Estimated by a model fitted to DFT

[ML-predicted r²SCAN+rVV10] Sb2Se3(100) [Pnma] deposited on Cu2S(100) [P43212]: work of separation = 0.5 J m⁻²
[ML-predicted r²SCAN+rVV10] P-1 Nb2Se9(010) on R-3 CaSnO3(01-12): work of separation = 0.81 J m⁻²
[ML-predicted r²SCAN+rVV10] Pm-3n Mo3Si(110) on Fm-3m BaF2(110) (remark: this method failed a lab check: work of separation): work of separation = 1.12 J m⁻²
[ML-predicted r²SCAN+rVV10] P63/mcm Y5Ge3(10-10) on P63/mmc LaSeF(10-10) (remark: this method failed a lab check: work of separation): work of separation = 1.41 J m⁻²